Neural-network predictions for materials that may not exist (not calculations):

Calculations on TaTbO3 (No. 62) with ML-r²SCAN+U and HSE06 yield an ionic permittivity of 13.2.

With ML-DFT (r2SCAN), we obtain for La3SbO7 (No. 63) an ionic permittivity of 23.8.

With ML-r²SCAN and r²SCAN+rVV10, we obtain for CaSnH12As6O12 (No. 148) an ionic permittivity of 2.71.

Calculations on FeCl2 (C2/m) with ML-r²SCAN+U+rVV10 and HSE06 yield an ionic permittivity of 2.72.